Rough figures, taken from calculations and perturbed at random

wurtzite GaN, Li_Ga-Li_Ga complex | approximate HSE06 (remark: the host may rearrange around Li_Ga–Li_Ga(0)) | pair binding energy for a Fermi level at the valence band's top: 1.34 eV
silicon, nearest-neighbour pair of an interstitial H atom and a vacant Si site | approximate HSE06 | binding energy of the complex formed via v_Si(-1) + H_i(+1) → v_Si–H_i(0): 2.42 eV
2H-WSe2 in P63/mmc, Ta_W-V_W complex | approximate HSE06 (remark: Ta_W–v_W(-3) may not be converged) | binding energy for Ta_W(-1) + v_W(-2) → Ta_W–v_W(-3): -0.71 eV
bulk 2H-MoS2, vacancy on the Mo site next to the S vacancy | approximate HSE06 (remark: v_Mo–v_S(-3) may not be converged; v_Mo(-3) may not be converged) | pair binding energy for a Fermi level at the conduction band's bottom: 1.66 eV
monoclinic HfO2 in P21/c, F on O's site next to La on Hf's site | approximate HSE06 | binding energy with the Fermi level at mid-gap: 0.42 eV
quartz-type GeO2, N substituting for O adjacent to the H_i defect | approximate HSE06 | binding energy (positive if they attract) (between neutral defects): 4.6 eV
α-quartz SiO2 in P3221, C_O substitution paired with a H atom at an interstitial site | approximate HSE06 | fixed-charge binding energy (q = -1): 4.64 eV
diamond-cubic Ge in Fd-3m, Si_Ge-Si_Ge complex | approximate HSE06 | binding energy (positive if they attract) (between neutral defects): -0.23 eV
wurtzite AlN, C on N's site next to C on N's site | approximate HSE06 | charge-conserving binding energy for C_N(-1) + C_N(0) → C_N–C_N(-1): 0.77 eV
β-Ga2O3 in C2/m, nearest-neighbour configuration of the Mg-on-Ga substitution and H at an interstitial site | approximate HSE06 | binding energy (positive if they attract) (Mg_Ga(0) + H_i(+1) → Mg_Ga–H_i(+1)): 0.37 eV
4H-SiC, substitutional O on the C sublattice beside O at a C site | approximate HSE06 | binding energy for all-neutral constituents: 1.08 eV
cubic GaAs, nearest-neighbor pair of C on the As site and As on the Ga site | approximate HSE06 | binding energy (positive if they attract) (As_Ga(+2) + C_As(-1) → As_Ga–C_As(+1)): 0.32 eV
litharge-type SnO, N occupying one O site adjacent to the In-on-Sn substitution | approximate HSE06 | reaction energy gain for In_Sn(-1) + N_O(-1) + h⁺ → In_Sn–N_O(-1): 0.24 eV
bixbyite Y2O3, N on O's site next to a vacancy of O | approximate HSE06 | stabilization energy of the pair in N_O(-1) + v_O(+2) → N_O–v_O(+1): 0.82 eV
monoclinic ZrO2, Ga on the Zr sublattice with Cl on the O sublattice as its nearest neighbour | approximate HSE06 | binding energy for E_F pinned at mid-gap: 1.73 eV
diamond, first-neighbour pair formed by the H interstitial and the C interstitial | approximate HSE06 | binding energy (positive if they attract) (Fermi level at the conduction band's bottom): 2.6 eV
bixbyite In2O3, substitutional Ga on the In sublattice paired with a Hf atom occupying an In site | approximate HSE06 | binding energy in the neutral charge state: 0.12 eV
HfZrO4 in Pc, substitutional Al on the Zr site next to Al substituting for Hf, an ordered alloy | approximate HSE06 | equilibrium binding energy at the conduction band's bottom: 0.17 eV
rhombohedral perovskite LaAlO3, nearest-neighbor pair of substitutional strontium on the lanthanum sublattice and hafnium on the aluminum site | approximate HSE06 | association energy for Hf_Al(+1) + Sr_La(-1) → Hf_Al–Sr_La(0): 0.3 eV
α-Al2O3, Ga substituting for Al in the first coordination shell of one Cl atom in place of a host O atom | approximate HSE06 | complex binding energy, Cl_O(+1) + Ga_Al(+1) → Cl_O–Ga_Al(+2): -0.37 eV
bixbyite Sc2O3, Al occupying one Sc site directly beside substitutional N on the O site | approximate HSE06 | complex binding energy, Al_Sc(0) + N_O(+2) → Al_Sc–N_O(+2): 0.6 eV
orthorhombic Si2N2O, F_O-H_i pair | approximate HSE06 | binding energy for E_F pinned at the valence band's top: -0.83 eV
anatase TiO2 in I41/amd, complex of substitutional Mg on the Ti sublattice and an O vacancy | approximate HSE06 | binding energy of the neutral pair: 5.78 eV
cubic BN, S_N-V_N pair | approximate HSE06 (remark: S_N–v_N(0) can rearrange into a lower defect; S_N–v_N can rearrange into a lower defect; v_N can rearrange into a lower defect) | binding energy in the neutral charge state: 3.27 eV
wurtzite BeO, lithium substituting for beryllium paired with a vacant beryllium site | approximate HSE06 (remark: Li_Be–v_Be(+1) can rearrange into a lower defect; Li_Be–v_Be can rearrange into a lower defect) | binding energy for Li_Be(0) + v_Be(+1) → Li_Be–v_Be(+1): 0.09 eV
cassiterite (SnO2), Ga_Sn-V_O pair | approximate HSE06 | stabilization energy of the pair in Ga_Sn(-1) + v_O(+2) → Ga_Sn–v_O(+1): 1.5 eV
wurtzite ZnO in P63mc, first-neighbour pair formed by a single Ga atom replacing Zn and Al at a site normally held by Zn | approximate HSE06 | charge-neutral pair binding energy: -0.48 eV
CaF2 in Fm-3m, fluorine vacancy beside sodium substituting for calcium | approximate HSE06 | energy gain upon Na_Ca(-1) + v_F(0) → Na_Ca–v_F(-1): -0.35 eV
zircon (ZrSiO4), 1NN complex of substitutional La on the Zr site with substitutional P on the Si site | approximate HSE06 | binding energy (positive if they attract) (La_Zr(-1) + P_Si(+1) → La_Zr–P_Si(0)): 0.4 eV
zinc-blende InP in F-43m, substitutional Se on the P sublattice next to a H atom at an interstitial site | approximate HSE06 | fixed-charge binding energy for Se_P(+1) + H_i(-1) → Se_P–H_i(0): 0.6 eV
cuprite Cu2O, zinc substituting for copper next to a missing oxygen atom | approximate HSE06 | charge-neutral pair binding energy: 0.18 eV